# Approximate values from a learned model for known or invented materials

With ML-r²SCAN, we obtain for amorphous SiO₂/HfO₂ with a mixed-oxide dipole layer (50% B, 50% Sc) (remark: a learned potential made the glass; this method failed a lab check; the HfO2 is largely crystalline) a threshold shift of -0.17 V.